formula  space group  system  functional  result
Zr3B4Bi2(11-26) surface  P-6m2  -  an ML model of the study of adsorption in HSE06+D4 (starting from r2SCAN's structures)  S adsorption energy (HSE06+D4) -2.28 eV
Zr3W3N  Fd-3m  (110) surface  ML-RPBE  adsorption energy of atomic oxygen at the GGA-RPBE level -2.83 eV
Mg-Pd-Cu compound MgPd15Cu4  P4/mmm  (105) surface plane  ML-r2SCAN meta-GGA  E_ads(S) from r2SCAN -1.94 eV
Si15Ga4(111) surface  I-43d  -  ML-r2SCAN meta-GGA  E_ads(H) from r2SCAN -0.72 eV
SrSc2Hf4S12  P-31m  (0001) surface  an ML model of the study of adsorption in HSE06+D4 (starting from r2SCAN's structures)  S adsorption energy (HSE06+D4) 0.97 eV
potassium beryllium arsenide (KBeAs)  Pnma  (112) surface plane  an ML model of the study of adsorption in HSE06+D4 (starting from r2SCAN's structures)  O adsorption energy (HSE06+D4) -0.41 eV
Ni2PtGa  Fm-3m  (111) surface  an ML model of the study of adsorption in HSE06 (starting from r2SCAN's structures)  DFT-HSE06 adsorption energy of atomic hydrogen -0.67 eV
Ba-Rh-Pd-Ag compound Ba8RhPdAg2  P2/m  (001) surface plane  ML-r2SCAN meta-GGA  E_ads(H) from r2SCAN -0.62 eV
lithium yttrium zirconium nitride (LiYZr2N4)  R-3m  (10-14) surface plane  ML-BEEF-vdW, on RPBE's structures  energy of adsorption Ead of oxygen at the BEEF-vdW level 0.49 eV
Rh-Ru-Zn compound Rh2Ru5Zn3  Cmcm  (111) surface plane  ML-RPBE  adsorption energy of atomic carbon at the GGA-RPBE level 1.73 eV
Si3P4(100) surface  P-43m  -  ML-RPBE  adsorption energy of atomic hydrogen at the GGA-RPBE level -0.09 eV
Ba-La-Zn compound BaLaZn4  P6/mmm  (10-10) surface plane  ML-RPBE  adsorption energy of atomic nitrogen at the GGA-RPBE level -0.90 eV